Q: What does ML-r²SCAN+U give for Li6Sr2Mg2Ti6O19 [R-3]?
A: The predicted bandgap energy is 3.68 eV.

Q: What does ML-r²SCAN+rVV10 give for a Sn(101) contact to 1L SnSe2?
A: The rigid work of separation is 0.87 J/m^2.

Q: What does ML-r²SCAN+rVV10 give for Cs2CaSe2 [Ibam]?
A: The effective mass of a hole (m*h) is 2.39 m₀.

Task: estimate the ML model of a dielectric-dependent hybrid+SOC result for the interface of Bi0.5Y0.5LuO3 with Pb0.5Sr0.5HfO3, (001) orientation, at the in-plane lattice constant of KTaO3 (remark: this method failed a lab check).
Answer: CBO (Sr0.5Pb0.5HfO3 relative to Y0.5Bi0.5LuO3) -0.70 eV

Q: What does ML-r²SCAN+rVV10 give for Rh(001)/MgSiN2(010) (remark: this method failed a lab check)?
A: The work of separation W_sep is 2.51 J/m^2.

Task: estimate the ML-r²SCAN result for a-La0.92Nb0.08O1.58 (remark: a learned potential made the glass).
Answer: static relative permittivity 26.8

Task: estimate the ML-r²SCAN+rVV10 with HSE06 band edges result for the fluorite-type PtIn2(111)/trigonal MgO2H2(0001) contact (remark: this method failed a lab check).
Answer: electron injection barrier 3.85 eV

Task: estimate the ML-r²SCAN result for HfO2 covered by SbTi (remark: a learned potential made the glass).
Answer: unrelaxed work of adhesion 1.41 J/m^2

Q: What does ML-HSE06 give for a (21-31)-oriented Sr6Mg7F26 surface [R3] (from the bulk band edges)?
A: The E_vac − E_VBM is 9.95 eV.

Task: estimate the ML-r²SCAN+rVV10 with HSE06 band edges result for Va_P in ZnInPS [R3m] (remark: further charges may be stable).
Answer: ε(0/-) − Ev 1.14 eV

Task: estimate the ML-r²SCAN result for a (10-17)-oriented Sc2AuO surface [R-3m].
Answer: surface energy γ 1.15 J/m^2

Task: estimate the ML-r²SCAN+rVV10 result for the (110) surface of Ba3SnO [Pm-3m].
Answer: E_vac − EF 1.71 eV

Task: estimate the ML-r²SCAN+rVV10 with HSE06 band edges result for a monoclinic YNbO4(010)/tetragonal MgF2(100) heterostructure.
Answer: VBO (YNbO4 relative to MgF2) 2.59 eV

Q: What does ML-r²SCAN give for Ti7MnCo2Si3 [C2]?
A: The E_f is -0.52 eV per atom.

Task: estimate the ML-r²SCAN+rVV10 with HSE06 band edges result for Sn(100)/ZnGa2O4(001).
Answer: electron injection barrier 0.63 eV

Q: What does ML-r²SCAN+rVV10 with HSE06 band edges give for the cubic CoAl(111)/orthorhombic SrSnO3(001) contact (remark: this method failed a lab check)?
A: The electron injection barrier is 0.06 eV.

Q: What does ML-r²SCAN, quasi-harmonic to first order give for Rb3Ge4 [I4/m]?
A: The αV/3 at 300 K (r2SCAN) is 27.0 ppm/°C.

Q: What does ML-r²SCAN+rVV10 give for a TiSe2 contact to 1L BiOI?
A: The rigid work of separation is 0.24 J/m^2.

Task: estimate the ML-r²SCAN with HSE06's shift result for a-Ge0.29As0.1Sb0.26Se0.35 (remark: a learned potential made the glass; this method failed a lab check).
Answer: predicted Tauc band gap 0.58 eV

Task: estimate the ML model of a dielectric-dependent hybrid+SOC result for the interface of PbHfO3 with KTaO3, (001) orientation, at the in-plane lattice constant of GdScO3 (remark: this method failed a lab check).
Answer: CBO (KTaO3 relative to PbHfO3) -0.39 eV

Task: estimate the ML-r²SCAN result for Sr3CaNp2N6 [C2221].
Answer: E_f -1.31 eV per atom

Task: estimate the ML-r²SCAN, quasi-harmonic to first order result for ZnGa4As4S [R3m].
Answer: αV/3 at 300 K (r2SCAN) 7.0 ppm/°C

Task: estimate the ML-r²SCAN+rVV10 result for C20H22MnN12O4 [P-1].
Answer: bulk elastic modulus 15.9 GPa

Task: estimate the ML-r²SCAN+rVV10 result for a (01-12)-oriented Ba3In2Te4 surface [P-3m1].
Answer: E_vac − E_VBM 3.85 eV